Machine-learning estimates, not calculations

| compound | case | theory | remark | result |
|---|---|---|---|---|
| gallium(III) nitride | Cl(i)–Si(Ga) complex | ML-predicted HSE06 | shallow levels aren't counted | trap level Et − Ev (+/0) 2.13 eV |
| 4H-carborundum | O(i)–Sc(Si) complex | surrogate HSE06 | shallow levels aren't counted | trap level Et − Ev (0/−) 1.07 eV |
| α-aluminium oxide | Zn(Al)–W(Al) complex | ML-HSE06 | shallow levels aren't counted | trap level Et − Ev (−/2−) 7.02 eV |